At the ML-r2SCAN meta-GGA level, Te1 Zn3 in P-6m2, hexagonal shows an imaginary part of the dielectric constant at a wavelength of 633 nm of 31.4. According to ML-r2SCAN meta-GGA, Pd1 Sn4 in Ccce, orthorhombic has an imaginary part of the dielectric constant at a wavelength of 633 nm of 35.2. At the ML-r2SCAN meta-GGA level, Cu1 Rh1 Ti2 in Pmma, orthorhombic shows an imaginary part of the dielectric constant at a wavelength of 633 nm of 20.3. According to ML-r2SCAN meta-GGA, Al3 Co1 Mn2 in P4/mmm, tetragonal has an imaginary part of the dielectric constant at a wavelength of 633 nm of 18.1. At the ML-r2SCAN meta-GGA level, GdRu2B2N in I4/mmm shows an imaginary part of the dielectric constant at a wavelength of 633 nm of 16.0. At the ML-r2SCAN meta-GGA level, Ga1 Hf7 Pt3 V11 in P4/mmm, tetragonal shows an imaginary part of the dielectric constant at a wavelength of 633 nm of 25.4. According to ML-r2SCAN meta-GGA, Co1 Fe2 Ga1 N1 in P4/mmm, tetragonal has an imaginary part of the dielectric constant at a wavelength of 633 nm of 17.4. According to ML-r2SCAN meta-GGA, Al1 Cd1 Co1 Ni1 in P4mm, tetragonal has an imaginary part of the dielectric constant at a wavelength of 633 nm of 15.1.